Approximate values from a learned model for materials that may not exist:

According to ML-r²SCAN and r²SCAN+rVV10, Ga4GeSe7 (Pc) has an electronic permittivity of 6.82.

According to ML-HSE06 hybrid DFT, B6SO12 (R-3) has an electronic permittivity of 2.38.

At the ML-HSE06 hybrid DFT level, Bi4Ag4Ba4Te3Se9 (P-31m) shows an electronic permittivity of 10.7.

According to ML-HSE06 hybrid DFT, TcSr2LiO6 (P21/c) has an electronic permittivity of 4.83.

At the ML-HSE06, on the structure from r²SCAN level, La2MnO5 (C2/c) shows an electronic permittivity of 4.99.

At the ML-r2SCAN meta-GGA level, NbRb3TeS3 (P1) shows an electronic permittivity by r2SCAN of 3.77.

At the ML-HSE06 hybrid DFT level, Mn6TeO12 (R-3) shows an electronic permittivity of 4.76.

At the ML-r²SCAN+U and HSE06 level, NbCa2O4 (I-42d) shows an electronic permittivity of 3.85.

According to ML-r²SCAN+U, Dy2HoCo3O9 (Ima2) has an electronic permittivity of 6.49.

According to ML-r2SCAN meta-GGA, Na2HfF6 (sodium hexafluorohafnate(IV)) (P-62m) has an electronic permittivity of 2.25.

According to ML-HSE06 hybrid DFT, UMg4H16 (Cmcm) has an electronic permittivity of 4.33.

At the ML-HSE06 hybrid DFT level, CrHf6Ca2BO15 (F222) shows an electronic permittivity of 4.53.